Rough figures, taken from calculations and perturbed at random

formula & symmetry & system & theory & migration energy in the (0 0 1) plane [eV] \\
\hline
hexagonal BN & P63/mmc & Br_i diffusion, +1 charge state & approximate DFT (r2SCAN) & 0.13 \\